Estimated by a model fitted to DFT

Crystal & Space group & System & Method & Remark & Result \\
\hline
InGaZnO₄ (IGZO) & P2/m, #10 & (Ga_Zn–W_In) defect complex, chemically ordered alloy & estimated HSE06 hybrid DFT & - & binding energy (positive if they attract) (between neutral defects) -0.35 eV \\
ferroelectric orthorhombic hafnium oxide & - & (Nb_Hf–V_Hf) defect complex & ML-HSE06 hybrid DFT & - & binding energy (positive if they attract) (Nb_Hf(-1) + v_Hf(-4) → Nb_Hf–v_Hf(-5)) -0.47 eV \\
m-zirconia & - & (Be_Zr–Kᵢ) defect complex & ML-predicted HSE06 hybrid DFT & - & binding energy (positive if they attract) (Be_Zr(-2) + K_i(+1) → Be_Zr–K_i(-1)) 1.54 eV \\
ZnO (zinc oxide) & - & (C_O–Zr_Zn) defect complex & ML-estimated HSE06 hybrid DFT & shallow levels aren't counted & transition level above valence band (+2/+1) 0.73 eV \\
Al2O3 & C2/m & W migration by the interstitial mechanism, θ-phase, charge +6 & estimated r2SCAN meta-GGA & - & migration barrier 2.7 eV \\
monoclinic gallium oxide & - & (Ta_Ga–W_Ga) defect complex & ML-HSE06 hybrid DFT & - & binding energy (positive if they attract) (Ta_Ga(+2) + W_Ga(+1) → Ta_Ga–W_Ga(+3)) -0.61 eV \\
bixbyite indium oxide & Ia-3, #206 & (Zn_In–Feᵢ) defect complex & ML-predicted HSE06 hybrid DFT & shallow levels aren't counted & transition level above valence band (+2/+1) 1.37 eV \\
β-silicon nitride & - & (As_N–Ge_Si) defect complex & ML-estimated HSE06 hybrid DFT & - & binding energy (positive if they attract) (As_N(0) + Ge_Si(-2) → As_N–Ge_Si(-2)) 1.03 eV \\
alpha-quartz silica & P3₂21, #154 & (Li_Si–P_O) defect complex & ML-HSE06 hybrid DFT & - & binding energy (positive if they attract) (between neutral defects) 7.18 eV \\
4H-SiC & P63mc & As on Si's site next to F on Si's site & ML-estimated HSE06 hybrid DFT & shallow levels aren't counted & transition level above valence band (-1/-2) 2.78 eV \\
Si (silicon) & - & Ga interstitial migration, charge state 0 & ML-r2SCAN meta-GGA & - & migration barrier 1.17 eV \\
GaAs (gallium arsenide) & - & (Ga_As–Nb_Ga) defect complex & estimated HSE06 hybrid DFT & - & binding energy (positive if they attract) (Ga_As(-2) + Nb_Ga(+1) → Ga_As–Nb_Ga(-1)) 1.19 eV \\